These calculated values have been blurred a little, so none is exact.

Result for a GaSe/ZrNBr heterobilayer, approximate r²SCAN+rVV10 with HSE06 band edges level, conduction band offset ΔEc (positive if lower in ZrNBr): about 0.92 eV.
In approximate r2SCAN meta-GGA, the Gibbs energy of GB segregation associated with the Si impurity in Ta at T = 650 K is -1.66 eV.
The valence band offset ΔEv (positive if lower in Sr₀.₈Si₀.₂O₁.₂) for an a-Sr₀.₈Si₀.₂O₁.₂/InP stack (remark: a learned potential made the glass; this method failed its lab check), according to approximate r²SCAN with hybrid band edges, is about 1.61 eV.
We report the approximate HSE06 hybrid DFT pairing energy (neutral pair from neutral constituents, positive means attraction) for In on Cd's site next to Na on Cd's site in zinc-blende CdTe (F-43m) as about 2.1 eV.
We report the approximate HSE06 hybrid DFT pairing energy ((W_Hf–v_Hf)⁺ formed from W_Hf²⁺ + v_Hf⁻, positive means attraction) for W_Hf-v_Hf in monoclinic HfO₂ (P2₁/c, monoclinic) (remark: the host may rearrange around W_Hf–v_Hf(+1); W_Hf–v_Hf can rearrange into a lower defect; the host may rearrange around v_Hf(-1)) as about 0.69 eV.
Using approximate r2SCAN meta-GGA, we find that the total energy with the impurity replacing Si in the interior of Si minus that with it at the main interface site for Mg replacing Ge or Si at the interface between Ge and the Si(111) substrate (at a coverage of 1.95 × 10¹⁴ atoms cm⁻²) is 1.0 eV.
The predicted barrier height ΦBp for the IrSi–Si (111) interface, with F segregation (remark: this method failed its lab check), using approximate r²SCAN with HSE06 band edges, is 0.62 eV.
Next is Al in place of Ge or Si at the interface of Ge on Si(001) (0.84×10¹⁴ per cm²), where approximate r2SCAN meta-GGA puts the interfacial segregation energy (Si bulk reference) at about -0.5 eV.
With the approximate r²SCAN+rVV10 with HSE06 band edges functional, the conduction band offset ΔEc (positive if lower in Sb₂Te₃) for a PbI₂/Sb₂Te₃ heterobilayer works out to 0.16 eV.
